Machine-learning estimates, not calculations

Formula & Method & Remark & Work of separation [J/m2] \\
\hline
hexagonal YCu$_{5}$(10-10)/hexagonal NbSi$_{2}$(0001) & estimated r2SCAN+rVV10 & - & 3.31 \\
hexagonal Hf(10-11)/hexagonal PtSb(10-10) & estimated r2SCAN+rVV10 & - & 3.23 \\
A15 Cr$_{3}$Si(100)/cubic RbCl(110) & estimated r2SCAN+rVV10 & this method failed a lab check: work of separation & 0.82 \\
β-W(111)/AlB2-type YSi$_{2}$(11-20) & estimated r2SCAN+rVV10 & - & 4.29 \\
tetragonal CoSn$_{2}$(101)/trigonal CaZn$_{2}$As$_{2}$(10-11) & estimated r2SCAN+rVV10 & this method failed a lab check: work of separation & 0.6 \\
orthorhombic TiSi(210)/hexagonal Tc(0001) & estimated r2SCAN+rVV10 & - & 4.25 \\
tetragonal MoSi$_{2}$(101)/CsCl-type ThTe(100) & estimated r2SCAN+rVV10 & - & 3.59 \\
cubic LaMg$_{2}$(100)/B2 TiRe(100) & estimated r2SCAN+rVV10 & - & 3.58 \\
cubic RuAl(100)/monoclinic As$_{2}$Se$_{3}$(010) & estimated r2SCAN+rVV10 & this method failed a lab check: work of separation & 3.14 \\
orthorhombic ZrGe$_{2}$(021)/fluorite ThO$_{2}$(110) & estimated r2SCAN+rVV10 & this method failed a lab check: work of separation & 0.67 \\
Pm-3m ScRh3(111) on P63/mmc Os(0001) & estimated r2SCAN+rVV10 & - & 5.68 \\
monoclinic TaAs$_{2}$(20-1)/trigonal ZrS$_{2}$(0001) & estimated r2SCAN+rVV10 & this method failed a lab check: work of separation & 0.37 \\
C15 NdPt$_{2}$(110)/orthorhombic GdAlO$_{3}$(001) & estimated r2SCAN+rVV10 & this method failed a lab check: work of separation & 2.15 \\
I4/mmm TiH2(112) on Pm-3m NdCd(110) & estimated r2SCAN+rVV10 & - & 1.99 \\
R-3c CaCO3(10-14) on I41/a CaZnF4(001) & estimated r2SCAN+rVV10 & - & 0.87 \\
P63/mmc MnAs(10-11) on I4/mmm Pt2Si(101) & estimated r2SCAN+rVV10 & - & 2.13 \\
A15 Nb$_{3}$Au(100)/orthorhombic HfSi$_{2}$(010) & estimated r2SCAN+rVV10 & - & 4.46 \\
hexagonal Zr(10-10)/orthorhombic Zr$_{3}$AlN(010) & estimated r2SCAN+rVV10 & - & 3.62 \\
cubic TiRu(100)/B2 ErMg(110) & estimated r2SCAN+rVV10 & - & 3.92 \\
P6/mmm YSi2(10-10) on Fddd SrN6(011) & estimated r2SCAN+rVV10 & this method failed a lab check: work of separation & 0.41 \\
rhombohedral Sb$_{2}$TeSe$_{2}$(0001)/zircon-type CaCrO$_{4}$(100) & estimated r2SCAN+rVV10 & - & 0.3 \\
P63/mmc Ti(0001) on R-3m KNdTe2(10-11) & estimated r2SCAN+rVV10 & this method failed a lab check: work of separation & 1.18 \\
rhombohedral BiI$_{3}$(01-12)/hexagonal LaSeF(0001) & estimated r2SCAN+rVV10 & - & 0.49 \\
zinc-blende BeTe(111)B/hexagonal PbI$_{2}$(0001) [4H polytype] & estimated r2SCAN+rVV10 & - & 0.11 \\